Eu2Bi [I4/mmm] by ML-r2SCAN+rVV10 -> heat of formation with spin-orbit effects included -1.03 eV per atom
LaYCo$_{2}$C$_{2}$ [P$\bar{4}$3m, cubic] by ML-r2SCAN meta-GGA -> heat of formation with spin-orbit effects included -0.24 eV per atom